Within ML-r2SCAN+rVV10 with HSE06 band edges, GeAsSe(001) covered by Pd<sub>2</sub>Ge(10-10) (remark: this method failed a lab check) is found to have a Φ<sub>Bn</sub> of 0.83 eV.
the BaGe<sub>0.5</sub>Sn<sub>0.5</sub>O<sub>3</sub>/BiInO<sub>3</sub> heterojunction (substrate: BiInO<sub>3</sub>(001)) was studied in an ML model of a dielectric-dependent hybrid with spin–orbit coupling (remark: this method failed a lab check), where its valence-band edge of BaSn<sub>0.5</sub>Ge<sub>0.5</sub>O<sub>3</sub> above that of BiInO<sub>3</sub> equals -0.74 eV.
Within ML-r2SCAN, monoclinic Y<sub>2</sub>FeTaIn<sub>4</sub> [Cm, monoclinic] is found to have a formation enthalpy of -0.26 eV/atom.
Within ML-PBEsol with spin–orbit coupling, BaAuGa [P213] is found to have an electron-phonon resistivity at 300 K of 69 μΩ-cm.
the orthorhombic LiSc<sub>2</sub>Ir<sub>2</sub>(001) surface [Immm, orthorhombic] was studied in ML-r2SCAN, where its electron work function equals 2.72 eV.
Ta3Al on amorphous HfSiO4 was studied in ML-r2SCAN (remark: a learned potential made the glass; this method failed a lab check), where its effective metal work function equals 4.06 eV.
tetragonal Sr<sub>3</sub>SiSe<sub>5</sub> [P4/ncc, tetragonal] (for T = 300 K) was studied in ML-r2SCAN, where its isotope-pure lattice thermal conductivity (LTC) equals 0.77 W/(m K).
A S vacancy (VS) in rhombohedral LuAlSeS<sub>2</sub> [R3m, rhombohedral] (Δμ at the growth limit of lowest defect ΔH<sub>f</sub>) was studied in ML-r2SCAN+rVV10 with HSE06 band edges (remark: further charges may be stable), where its formation energy with the Fermi level at midgap equals 1.63 eV.
Within ML-PBEsol, Nb2Mn3Sn [P63/mmc] is found to have a predicted energy gap of 0.00 eV.
SrHBr(001)/SrZn<sub>2</sub>P<sub>2</sub>(0001) was studied in ML-r2SCAN+rVV10 (remark: this method failed a lab check), where its work of separation equals 0.36 J m⁻².
Within ML-HSE06, Ag3IrO4 [P4122] is found to have a predicted energy gap of 1.04 eV.
Within ML-r2SCAN on a learned potential's paths, migration of the Y interstitial in monoclinic CsYSeS [P2<sub>1</sub>/m, monoclinic] (ion charge: 1, path: the easiest) is found to have an activation energy for migration of 1.35 eV.
monoclinic TlTbCl<sub>4</sub> [C2/c, monoclinic] was studied in ML-r2SCAN+rVV10, where its conduction-band effective mass equals 1.53 m_0.
a Be(0001)/MgO(001) (rock salt structure) stack was studied in ML-r2SCAN+rVV10 with HSE06 band edges, where its Φ<sub>Bn</sub> equals 5.00 eV.
The (001) surface of AgCrP2Se6 [C2] was studied in ML-r2SCAN, where its ionization energy equals 5.41 eV.
A (010)-oriented surface of orthorhombic Ni<sub>2</sub>(SO<sub>3</sub>)<sub>2</sub>(SO<sub>4</sub>) [Cmc2<sub>1</sub>, orthorhombic] (from the bulk band edges) was studied in ML-HSE06, where its ionization energy equals 9.59 eV.
Within an ML model of the study of a defect (r2SCAN, against HSE06's band edges), B at a substitutional site (BC) in orthorhombic carbon [Cmcm, orthorhombic] (remark: further charges may be stable) is found to have a defect formation energy at mid-gap under the most favorable growth conditions of 0.56 eV.
Within an ML model of a dielectric-dependent hybrid with spin–orbit coupling, SrZr0.25Hf0.75O3/CaSnO3 on CaHfO3(001) (remark: this method failed a lab check) is found to have a conduction-band edge of CaSnO<sub>3</sub> above that of SrZr<sub>0.25</sub>Hf<sub>0.75</sub>O<sub>3</sub> of -1.74 eV.
SrZn<sub>2</sub>As<sub>2</sub>(0001)/monoclinic HfO<sub>2</sub>(10-1) was studied in ML-r2SCAN+rVV10 with HSE06 band edges, where its valence-band edge of SrZn<sub>2</sub>As<sub>2</sub> above that of HfO<sub>2</sub> equals 3.38 eV.
Mg3Co on amorphous ZrO2 was studied in ML-r2SCAN (remark: a learned potential made the glass), where its ideal work of separation with unrelaxed surfaces equals 1.85 J m⁻².
Pt replacing Al (PtAl) in rhombohedral GaAlAsP [R3m, rhombohedral] was studied in an ML model of the study of a defect (r2SCAN, against HSE06's band edges, with one trapped carrier's self-interaction removed) (remark: further charges may be stable), where its defect formation energy at mid-gap under the most favorable growth conditions equals 2.80 eV.
La2Ti2GeS9 [C2/m] was studied in ML-r2SCAN, where its total (electronic + ionic) dielectric constant equals 34.3.
Within ML-r2SCAN with HSE06 band edges, Cr replacing Hf (CrHf) in cubic Hf<sub>3</sub>GeO<sub>8</sub> [P-43m, cubic] (remark: further charges may be stable) is found to have an ε(0/-) − E<sub>v</sub> of 2.18 eV.
the hexagonal TaNi<sub>3</sub>(21-30) surface [P6<sub>3</sub>/mmc, hexagonal] was studied in ML-r2SCAN, where its specific surface energy equals 2.81 J m⁻².